Within ML-DFT-r2SCAN, a neutral vacant Pd site (Va_Pd) in monoclinic Sr9PdRh2 (P21, No. 4) (in the palladium-rich limit) is found to have a ΔEf of 1.44 eV.
Within ML-r²SCANh, orthorhombic LiErTi2O6 (Pmn21, No. 31) is found to have a static dielectric constant ε0 of 52.3.
monoclinic Y6As2P3S (C2/m, No. 12) was studied in ML-DFT-r2SCAN, where its free-carrier plasma frequency equals 3.38 eV.
orthorhombic Al3In4GeAs6P (Imm2, No. 44) was studied in ML-DFT-HSE06, where its high-frequency dielectric constant ε∞ equals 10.2.
Within ML-r²SCAN+rVV10, the (1-11) triclinic LiMn2GaSBr5 surface (P-1, No. 2) is found to have an ionization potential of 6.12 eV.
the (101) tetragonal Ca2Cu6C5 surface (I4/mmm, No. 139) was studied in ML-DFT-r2SCAN, where its WF equals 3.02 eV.
monoclinic Cs2Pa2B2MoS9 (C2/m, No. 12) was studied in ML-DFT-r2SCAN (remark: without LO-TO splitting), where its highest phonon wavenumber at q = 0 (without LO–TO splitting) equals 844 cm^-1.
Within ML-DFT-r2SCAN, the (103) tetragonal La2Ga surface (I4/mcm, No. 140) is found to have a surface energy of 0.85 J/m^2.
rhombohedral SrC2O2N2 (R3c, No. 161) was studied in ML-DFT-r2SCAN, where its effective mass of electrons equals 3.9 m₀.
a β-AlGa0.5In0.5O3/β-Ga1.5Al0.5O3 heterostructure, (010) orientation, at the in-plane lattice constant of β-Al1.25Ga0.75O3 was studied in an ML model of a dielectric-dependent hybrid+SOC (remark: this method failed a lab check), where its conduction band discontinuity ΔEc (positive if higher in β-Al0.5Ga1.5O3) equals 0.61 eV.
Within ML-r²SCAN+rVV10 with HSE06 band edges, P6222 NbGe2(10-10) on Pnnm FeP2(001) (remark: this method failed a lab check) is found to have an n-type barrier height of 0.75 eV.
InFeGe2O7 (P2221) was studied in ML-r²SCAN+U, where its hole effective mass equals 9.4 m₀.
a ThO2(110)/K2Te(110) stack was studied in ML-r²SCAN+rVV10 with HSE06 band edges, where its valence band discontinuity ΔEv (positive if higher in ThO2) equals -2.05 eV.
Within ML-DFT-r2SCAN, the (101) tetragonal ZnIn2GeN4 surface (I-42m, No. 121) is found to have a surface energy of 2.01 J/m^2.
tetragonal Sr2AlSi2O6N (P-421m, No. 113) was studied in ML-DFT-r2SCAN, where its formation enthalpy equals -3.00 eV atom⁻¹.
Within ML-r²SCAN+rVV10, monolayer α-In2Se3 (octahedral In down) on Fe(110) is found to have an unrelaxed work of adhesion of 3.93 J/m^2.
amorphous ZrO2–Y2O3–TiO2 (72.6 mol% ZrO2, 19 mol% Y2O3, 8.3 mol% TiO2) was studied in ML-r²SCAN with HSE06's shift (remark: a learned potential made the glass; this method failed a lab check), where its predicted optical band gap (Tauc) equals 4.70 eV.
Within ML-r²SCAN, quasi-harmonic to first order, monoclinic Al2Si2O7 (P21/c, No. 14) is found to have a r2SCAN-calculated average linear thermal expansivity at T = 300 K of 2.4 ppm/K.
Zn0.375Cd0.625Se/In0.6875Al0.3125As0.875P0.125 on GaAs(001) was studied in ML-HSE06+SOC (remark: this method failed a lab check), where its valence band discontinuity ΔEv (positive if higher in Zn0.375Cd0.625Se) equals -0.71 eV.
Within an ML model of the study of a defect (r²SCAN, against HSE06's band edges), Nb at the B position (Nb_B) in tetragonal B2CS (I-42d, No. 122) (remark: further charges may be stable) is found to have a formation energy of the defect with the Fermi level at mid-gap, under growth conditions that favour it of 5.68 eV.
amorphous Al2O3–HfO2 (92.3 mol% Al2O3, 7.7 mol% HfO2) was studied in ML-r²SCAN+rVV10 (remark: a learned potential made the glass), where its elastic modulus (E) equals 164 GPa.
Within ML-r²SCAN+rVV10, 1L MoSe2 supported on Pt(110) is found to have an unrelaxed work of adhesion of 1.51 J/m^2.
amorphous HfO2–GeO2–P2O5 (47.5 mol% HfO2, 42 mol% GeO2, 10.5 mol% P2O5) was studied in ML-r²SCAN with HSE06's shift (remark: a learned potential made the glass; this method failed a lab check), where its predicted optical band gap (Tauc) equals 5.52 eV.
orthorhombic BaSb2Te4 (Pnma, No. 62) was studied in ML-r²SCAN+rVV10, where its hole effective mass equals 0.67 m₀.
Within ML-DFT-HSE06, the (100) tetragonal ReGaGe surface (I4mm, No. 107) (from the bulk band edges) is found to have an ionization potential of 4.53 eV.
Within ML-r²SCAN+rVV10, orthorhombic GeAs6Se2S15 (Pbca, No. 61) is found to have a formation enthalpy of -0.11 eV atom⁻¹.
Within ML-r²SCAN+rVV10 with HSE06 band edges, Ni(001) bonded to YAlO3(010) is found to have an n-type barrier height of 4.04 eV.
Within ML-DFT-HSE06, a vacant Cd site (Va_Cd) in tetragonal AgCdSbSe4 (I-4, No. 82) (remark: further charges may be stable) is found to have a donor level (0/1+) above Ev of 0.26 eV.
Within ML-r²SCAN+rVV10, the (110) orthorhombic CaHg2Cd3H12 surface (Pmm2, No. 25) is found to have a surface energy of 0.35 J/m^2.
tetragonal La2IrPtGe (P4/nmm, No. 129) was studied in ML-DFT-r2SCAN, where its predicted energy gap equals 0.00 eV.
amorphous Ti58Zr42 oxide was studied in ML-r²SCAN+rVV10 (remark: a learned potential made the glass), where its ρ equals 4.65 g/cm3.
1L HfSe2 supported on IrO2(110) was studied in ML-r²SCAN+rVV10, where its unrelaxed work of adhesion equals 0.39 J/m^2.